{"compound": "Ti3PdPt2In2Al", "space_group": "Amm2, No. 38", "method": "ML-r²SCAN", "ħω_p,min [eV]": 0.72}